Machine-learning estimates

PrSn6As4 in No. 187 / ML-r²SCAN / ρλ: 35.0 ×10⁻¹⁶ Ω m²
Mg15MnS16 in No. 229 / ML-r2SCAN+rVV10 / zero-point energy (ZPE): 42.6 meV/atom
LiBaFeTe3 in No. 63 / ML-r2SCAN+rVV10 / valence-band separation Ev1 − Ev2: 0.061 eV
Sr2CuAu in No. 160 / ML-r2SCAN+rVV10 / elastic constant C12: 30 GPa
Y5Sn3/ZnO (10-10) / ML-r2SCAN with HSE06 band edges (remark: this method failed a lab check) / hole Schottky barrier: 2.79 eV
La3Si2Zn in P4/mmm / ML-r²SCAN / elastic constant C13: 39 GPa
BaMg2Sb2 in No. 164 / ML-r2SCAN+rVV10 / energy distance from the lowest conduction band to the next: 1.43 eV
AlH2SICl2 in No. 4 / ML-r2SCAN+rVV10 / electron effective mass mn* (density of states): 1.40 mₑ
Ca2Fe5Cu5 in No. 47 / ML-r²SCAN / ε″ (interband, 1.5 eV): 22.1
InxGa1−xP (x = 0.8125)/AlAs1−xSbx (x = 0.875) heterostructure, strained to In0.4375Ga0.5625As (110) / ML-HSE06 + SOC / predicted band gap of AlAs0.125Sb0.875: 0.95 eV
CoVGeO6 in No. 102 / ML-r2SCAN+U / phonon free energy at 298 K: 63 meV/atom
Ba2Ge11Rh4S12O3 in No. 62 / ML-r2SCAN and r2SCAN+rVV10 / ionic contribution to the dielectric constant: 6.5
ZnCr7O16 in No. 81 / ML-r2SCAN+U / volume per atom: 12.7 Å3/atom
Sc2ZnCu5Si2 in P4/mbm / ML-r²SCAN / reflectance at 650 nm: 54.5 %
Mg4Cu35Ni7AgPt5 in No. 15 / ML-r²SCAN / bare intraband plasma frequency ħω_p: 4.73 eV
HfV2Mn3 in P4/mmm / ML-r²SCAN / spin polarization at EF: 0 %